Estimates for ideal, clean interfaces

At the estimated r2SCAN+rVV10 level, TiN (001) on TeO2 (101) (remark: this method failed a lab check: a work of adhesion's change between two substrates) shows a work of separation (WoS) of 0.82 J m-2. At the estimated r2SCAN+rVV10 level, Pm-3m Cu3Au(100) on P63/mmc Ta4AlC3(0001) shows a work of interfacial separation of 4.48 J m-2. At the estimated r2SCAN+rVV10 level, P4/mbm Hf3Si2 (100) with an I4/m Ti5Se4 (110) overlayer shows a work of interfacial separation of 2.74 J m-2. At the estimated r2SCAN+rVV10 level, Pm-3m LaPb3(110) on C2/m NbAs2(20-1) shows a work of interfacial separation of 1.83 J m-2. At the estimated r2SCAN+rVV10 level, P6_3mc AlN (11-20) with an Ibam SiS2 (100) overlayer shows a work of interfacial separation of 0.44 J m-2.